Crystal & Space group & Theory & RI (long-wavelength limit) \\
\hline
Ca3Ge2O7 & I4/mmm & ML-r2SCAN shifted to the HSE06 gap & 1.88 \\
In2GaAlS6 & C2/c & ML-r2SCAN shifted to the HSE06 gap & 2.40 \\
Cs5Ti2WCl15 & I41cd & ML-r2SCAN+U+rVV10 shifted to the HSE06 gap & 1.85 \\
Rb2GeP2 & Ibam & ML-r2SCAN+rVV10 shifted to the HSE06 gap & 2.37 \\
Tl2SrTe2 & P4/nmm & ML-r2SCAN shifted to the HSE06 gap & 3.17 \\
LiGe4H13N5 & P1 & ML-r2SCAN+rVV10 shifted to the HSE06 gap & 1.85 \\
Fe2O(NO3)4 & Fdd2 & ML-r2SCAN+U shifted to the HSE06 gap & 1.77 \\
CaCd2Ga2S6 & P-43n & ML-r2SCAN+rVV10 shifted to the HSE06 gap & 2.19 \\
Mg4MnNiMoO9 & P1 & ML-r2SCAN+U shifted to the HSE06 gap & 2.19 \\
RbScIF3 & C2/m & ML-r2SCAN shifted to the HSE06 gap + spin-orbit coupling & 1.67 \\
K5H3Cl2 & C2/m & ML-r2SCAN+rVV10 shifted to the HSE06 gap & 1.553 \\
CoMn5O12 & P1 & ML-r2SCAN+U shifted to the HSE06 gap & 2.57 \\
V2Se9 & P-1 & ML-r2SCAN+rVV10 shifted to the HSE06 gap & 2.96 \\
K3AsO4 & P63 & ML-r2SCAN shifted to the HSE06 gap & 1.567 \\
CsLi2Bi & P-3m1 & ML-r2SCAN+rVV10 shifted to the HSE06 gap & 2.67 \\
spinel HgAl2Se4 & - & ML-r2SCAN shifted to the HSE06 gap & 2.84 \\
LiAgGa2Se4 & I-4 & ML-r2SCAN+rVV10 shifted to the HSE06 gap & 2.49 \\
Na2SrHfH8 & I-4 & ML-r2SCAN shifted to the HSE06 gap & 1.92 \\
Ca3MgSnTe5 & P63mc & ML-r2SCAN+rVV10 shifted to the HSE06 gap & 2.97 \\
Rb3Mg2PdF9 & P-3m1 & ML-r2SCAN shifted to the HSE06 gap & 1.501 \\
TbMoO4Br & Cmcm & ML-r2SCAN shifted to the HSE06 gap & 2.01 \\
B17H14N4OS & P-1 & ML-r2SCAN+rVV10 shifted to the HSE06 gap & 1.86 \\
CsPrBr4 & P4/nbm & ML-r2SCAN+rVV10 shifted to the HSE06 gap & 1.84 \\
Sr3Ce2ZrAs6 & P-1 & ML-r2SCAN+rVV10 shifted to the HSE06 gap & 3.81 \\
BaSrSi & P4/nmm & ML-r2SCAN shifted to the HSE06 gap & 3.84 \\
ZnBeHf2N4 & Cmcm & ML-r2SCAN shifted to the HSE06 gap & 2.64 \\
Li2AgScCl6 & R3 & ML-r2SCAN+rVV10 shifted to the HSE06 gap & 1.83 \\
Cs2GeP2 & Ibam & ML-r2SCAN+rVV10 shifted to the HSE06 gap & 2.39 \\
MnIn2U2Se6 & C2/m & ML-r2SCAN+rVV10 shifted to the HSE06 gap & 3.32 \\
KLaPF11 & P4/nmm & ML-r2SCAN shifted to the HSE06 gap + spin-orbit coupling & 1.394 \\
Ca2BiMnO6 & P21/m & ML-r2SCAN+U shifted to the HSE06 gap & 2.32 \\
CuMg(OH)4 & P21/c & ML-r2SCAN+U shifted to the HSE06 gap & 1.65 \\